Learned estimates of DFT results (not first-principles results).

| Formula | Space group | Case | Method | Remark | Result |
|---|---|---|---|---|---|
| BaGa4O7 | Pmn21 | Cl on O's site, in the growth that favours it most | ML-r²SCAN with HSE06 band edges | further charges may be stable | midgap formation energy 0.1 eV |
| monoclinic CaC2O2N2 | Cc, #9 | H interstitial | an ML model of the study of a defect (r²SCAN, against HSE06's band edges) | further charges may be stable | E_form (mid-gap Fermi level, growth conditions favoring the defect) 1.4 eV |
| triclinic SiAg4GeSe3S3 | P-1, #2 | Ag self-interstitial, optimal growth conditions for forming the defect | ML-r²SCAN with HSE06 band edges | further charges may be stable | midgap formation energy 0.5 eV |
| In4SbP3 | Amm2 | Sb vacancy, in the growth that favours it most | ML-r²SCAN+rVV10 with HSE06 band edges | further charges may be stable | midgap formation energy 1.4 eV |
| SrSiO3 | P-1 | B on Si's site, in the growth that favours it most | ML-r²SCAN with HSE06 band edges | further charges may be stable | midgap formation energy 0.5 eV |
| trigonal SiO2 | P3221, #154 | substitutional Al on the Si site | an ML model of the study of a defect (r²SCAN, against HSE06's band edges) | further charges may be stable | E_form (mid-gap Fermi level, growth conditions favoring the defect) 0.4 eV |
| monoclinic YAgThTe4 | P2/m, #10 | vacancy on the Ag sublattice, optimal growth conditions for forming the defect | ML-r²SCAN with HSE06 band edges | further charges may be stable | midgap formation energy 0.2 eV |
| BaY2SnSe6 | Pnnm | Y on Se's site, in the growth that favours it most | ML-r²SCAN+rVV10 with HSE06 band edges | further charges may be stable | midgap formation energy 2.8 eV |
| K3Y3AgMg3CdAlSe5S7 | P1 | F on S's site | an ML model of the study of a defect (r²SCAN+rVV10, against HSE06's band edges, with one trapped carrier's self-interaction removed) | further charges may be stable | E_form (mid-gap Fermi level, growth conditions favoring the defect) 1.6 eV |
| orthorhombic BaLaAgSe2S | Cmcm, #63 | substitutional N on the S site, optimal growth conditions for forming the defect | ML-r²SCAN+rVV10 with HSE06 band edges | further charges may be stable | midgap formation energy 3.5 eV |
| monoclinic CaTe2O5 | P21/c, #14 | substitutional Nb on the Te site, optimal growth conditions for forming the defect | ML-r²SCAN with HSE06 band edges | further charges may be stable | midgap formation energy 1.9 eV |
| trigonal Hf2N2S | P-3m1, #164 | substitutional C on the N site, optimal growth conditions for forming the defect | ML-r²SCAN with HSE06 band edges | further charges may be stable | midgap formation energy 1.6 eV |